Estimates, from a fitted model

# ML-estimated Debye characteristic temperature [K]; ML-estimated shear modulus [GPa]; ML-estimated heat of formation [eV/atom]; ML-estimated heat conductivity [W/(m K)]
SrCuSb2 is 226 23.9 -0.61 13.8
N3Ge is 511 55 0.36 20.5
Li2V3Ga3 is 412 56 -0.25 7.8
NdGe2Zn2 is 301 38.7 -0.52 16.6
SbF5 is 234 14.5 -2.26 2.57
GaBiAg is 153 17.4 -0.01 13.5
Al0.98S0.02Cu is 450 63 -0.23 69
BaNiP2Ir is 282 46.7 -0.87 13.6
Os0.9Ru0.1 is 474 269 -0.04 90
Zr3Ni3Bi3P is 286 58 -0.69 2.80
LuPt0.04Ni0.96Bi is 254 54 -0.71 3.09
Si10Ni2Ru3 is 472 62 -0.39 25.8
Gd2Be2GeSe7 is 249 27.5 -1.29 1.25
Ho3Bi5O12 is 284 42.1 -2.26 1.50
Cu2Ni2Te is 245 32.1 -0.12 17.2
SrPt2Sn2 is 176 23.4 -0.82 22.0
Pt11Pd2 is 243 63 0.00 59
Hf2.33Ni2Sn0.67 is 297 69 -0.57 11.6
BN0.96O0.04 is 1273 170 -1.37 149
ErIrTi is 211 31.1 -0.77 8.7
CaNiSb is 282 35.1 -0.73 21.8
CeGe12Ru4 [Im-3] is 363 72 -0.35 2.78
KGa2Pd4 is 240 32.8 -0.51 27.2
ErFe3B7 is 718 150 -0.44 15.6
KS2Pd3 is 220 24.0 -0.57 5.2
HfZrTiVN is 341 81 -0.91 18.5
SeSi2 is 315 25.0 -0.30 11.6
Cu(BiO3)2 is 330 47.6 -0.83 6.3
Lu0.98Mg0.02 [P63/mmc, #194] is 182 28.2 -0.11 12.7
EuNi2 is 239 38.5 -0.29 13.3
AlFePd2 is 302 48.9 -0.55 43.7
Zr2Ni0.36Fe0.64 is 241 27.0 -0.25 7.3